The numbers that follow are not calculations or measurements: all are machine-learned estimates of what the specified method would give. Some random noise has been added.

For the incremental interstitial binding energy of the Fe_i defect trapped by the S2V cluster in silicon (remark: all defects neutral), ML-predicted HSE06 yields 2.48 eV.
For a vacancy on the Ga sublattice adjacent to Cl at an interstitial site in GaSb (F-43m), the pair binding energy (neutral charge states, negative if unbound) expected from ML-predicted HSE06 is about 1.74 eV.
This section concerns a cluster of two B and one Ga substituted next to a vacancy in Ge (Fd-3m), whose total binding energy (fully separated minus clustered, neutral charge states throughout) in ML-predicted HSE06 is 0.51 eV.
The value we adopt for the ML-predicted HSE06 binding energy (drop in energy from two distant neutral defects to one neutral pair) of Co at an interstitial site taken up by a single B vacancy in cubic BN is 11.4 eV.
The relaxed adhesion energy (work per area to split the interface, minimized over which surface keeps the impurity) obtained with ML-predicted r2SCAN for the Bi(0001)/Ti2N(111) (anti-rutile structure) interface with O at 9.3 atoms per nm² (remark: not checked against measurements) is 0.0 J/m².
Note on a single Pd interstitial and the W interstitial in adjacent positions in the cubic BN lattice: complex binding energy (sum of the two neutral formation energies minus that of the neutral pair) with ML-predicted HSE06 is 3.2 eV.
Within the ML-predicted HSE06 approximation, the incremental binding energy (separate cluster and interstitial minus the combined complex, all neutral) for a vacancy decorated with three Sb on adjacent substitutional sites in Ge (Fd-3m) with a single Na interstitial attached takes the value about 1.4 eV.
For a film of CuAu(101) on monoclinic tungsten trioxide-type WO3(001) with 12.0 F atoms per square nanometre at the interface (remark: not checked against measurements), the ML-predicted r2SCAN work of separation (relaxed separated slabs minus the joined interface, per unit area, with the impurity on its preferred side) is 0.14 J/m².
ML-predicted r2SCAN relaxed work of separation (impurity left on the energetically preferred surface) for an interface holding 2.9e14 atoms/cm² of Si between NiAl(110) and N-ended TaN(11-21) (ε-TaN structure) (remark: not checked against measurements): about 1.9 J/m².
For an adsorbed Ni atom adjacent to Si at a site normally held by W in monolayer WSe2, the complex binding energy (sum of the two neutral formation energies minus that of the neutral pair) expected from ML-predicted HSE06 is about 3.6 eV.
The ML-predicted r2SCAN+rVV10 functional places the relaxed work of separation for the Au(111)-on-SiC(110) (zinc blende structure) interface carrying B impurities at 4.3e14 cm⁻² (remark: this method failed its lab check) at 2.49 J/m².
The ML-predicted HSE06 functional places the pair binding strength (energy by which the neutral pair lies below its separate neutral constituents) for F occupying one S site in the first coordination shell of Si occupying one S site in zinc-blende ZnS at 2.9 eV.
The interfacial segregation energy that ML-predicted r2SCAN assigns to the Gd3Si5/Ge(001) interface with the Fe interstitial (remark: an idealized interface) is about -3.8 eV.
In this work, the neutral-pair binding energy (positive when the pair is more stable than its separate neutral parts) for substitutional Pt adjacent to Nb occupying one Si site in silicon at the ML-predicted HSE06 level is 2.1 eV.
The entry for Al(001) bonded to polar orthorhombic hafnia-type ZrO2(100) with 1.3e15 atoms/cm² of Cl in between (remark: this method failed a lab check: a work of adhesion's change between two substrates) records the ML-predicted r2SCAN+rVV10 work of adhesion (energy per area to part the interface into relaxed surfaces, leaving the impurity where the energy is lower) as 1.0 J/m2.
The relaxed interfacial work of separation for Cu(111) on Ru-ended caesium chloride-type RuSi(111) with H at 2.0 atoms per nm² trapped beneath the film (remark: not checked against measurements), according to ML-predicted r2SCAN, is 2.5 J/m².
The entry for the 1NN complex of a single Au interstitial with a single Na atom replacing Sn in SnO records the ML-predicted HSE06 binding energy (separated minus paired, all defects neutral) as about 0.1 eV.
For Sb substituting for Si at the interface of Si(110) with an overlayer of CaGe (remark: an idealized interface), the solute segregation energy (energy with the dopant at its preferred interface site less that with it in the semiconductor) at the ML-predicted r2SCAN level of theory is about -1.5 eV.
